# Neural-network predictions for known or invented materials (not first-principles results)

With ML-r2SCAN+U, we obtain for In<sub>17</sub>V<sub>2</sub>O<sub>4</sub>(PO<sub>4</sub>)<sub>11</sub> (P1) an estimated band gap of 1.23 eV.